Surrogate-model predictions

## P6/mmm TiB2(10-12) on P4/nmm SrTiN2(001)
surrogate r2SCAN+rVV10 results
remark: this method failed a lab check: work of separation
interfacial work of separation: 1.52 J m⁻²

## P42/mnm SnO2(100) on Cmc21 Ag2GeS3(100)
surrogate r2SCAN+rVV10 results
interfacial work of separation: 0.3 J m⁻²

## Ru (10-11) (P63/mmc) on CuAu (101) (P4/mmm)
surrogate r2SCAN+rVV10 results
interfacial work of separation: 3.91 J m⁻²

## Ta2Te3 (20-1) (C2/m) on MoB (001) (I41/amd)
surrogate r2SCAN+rVV10 results
interfacial work of separation: 1.14 J m⁻²

## LiBr (110) (Fm-3m) on Bi2OS2 (001) (P4/nmm)
surrogate r2SCAN+rVV10 results
interfacial work of separation: 0.28 J m⁻²

## P42/mnm MoO2(100) on I4/m Ti5Te4(110)
surrogate r2SCAN+rVV10 results
interfacial work of separation: 1.06 J m⁻²

## ScGe (010) (Cmcm) on SiO2 (100) (I-42d)
surrogate r2SCAN+rVV10 results
remark: this method failed a lab check: work of separation
interfacial work of separation: 2.34 J m⁻²

## Fm-3m Au(111) on I41/amd Sn(110)
surrogate r2SCAN+rVV10 results
interfacial work of separation: 1.81 J m⁻²

## SrCaSi (100) (Pnma) on Ag2SO4 (001) (Fddd)
surrogate r2SCAN+rVV10 results
interfacial work of separation: 1.7 J m⁻²

## PtS (101) (P42/mmc) on Y2Ti2O7 (110) (Fd-3m)
surrogate r2SCAN+rVV10 results
interfacial work of separation: 0.69 J m⁻²

## Ru (0001) (P63/mmc) on YVO4 (100) (I41/amd)
surrogate r2SCAN+rVV10 results
remark: this method failed a lab check: work of separation
interfacial work of separation: 1.07 J m⁻²

## RuAl (100) (Pm-3m) on SnO2 (110) (P42/mnm)
surrogate r2SCAN+rVV10 results
remark: this method failed a lab check: work of separation
interfacial work of separation: 2.35 J m⁻²

## I4/m Hf5Te4(110) on Pnma Ni2Si(001)
surrogate r2SCAN+rVV10 results
interfacial work of separation: 2.15 J m⁻²

## Co (111) (Fm-3m) on InP (100) (F-43m)
surrogate r2SCAN+rVV10 results
remark: this method failed a lab check: work of separation
interfacial work of separation: 2.47 J m⁻²

## P6/mmm ThNi2(0001) on R-3c Al2O3(11-23)
surrogate r2SCAN+rVV10 results
remark: this method failed a lab check: work of separation
interfacial work of separation: 1.85 J m⁻²

## PbI2 (0001) (P63mc) on BiOCl (001) (P4/nmm)
surrogate r2SCAN+rVV10 results
interfacial work of separation: 0.2 J m⁻²

## K (110)/Ta2Si (101)
surrogate r2SCAN+rVV10 results
remark: this method has passed no lab check, and failed one on pairs that react
interfacial work of separation: 0.96 J m⁻²

## Fd-3m Ti2C(111) on Fd-3m LaRh2(111)
surrogate r2SCAN+rVV10 results
interfacial work of separation: 3.24 J m⁻²

## Nb2GaC (0001) (P63/mmc) on Ru (10-10) (P63/mmc)
surrogate r2SCAN+rVV10 results
interfacial work of separation: 5.94 J m⁻²

## HfS2 (0001) (P-3m1) on LiCl (100) (Fm-3m)
surrogate r2SCAN+rVV10 results
interfacial work of separation: 0.23 J m⁻²

## LaRh2 (111) (Fd-3m) on NaI (100) (Fm-3m)
surrogate r2SCAN+rVV10 results
remark: this method failed a lab check: work of separation
interfacial work of separation: 0.7 J m⁻²

## NdPt2 (111) (Fd-3m) on NbRh3 (100) (Pm-3m)
surrogate r2SCAN+rVV10 results
interfacial work of separation: 3.99 J m⁻²

## Ga2AsP (001) (P-4m2) [zincblende (100)] on La4Ti3O12 (10-14) (R-3)
surrogate r2SCAN+rVV10 results
interfacial work of separation: 1.35 J m⁻²

## Bi(0001) on ZrO2-ended BaZrO3(001) (cubic perovskite structure)
surrogate r2SCAN+rVV10 results
remark: this method failed a lab check: a work of adhesion's change between two substrates
interfacial work of separation: 0.45 J m⁻²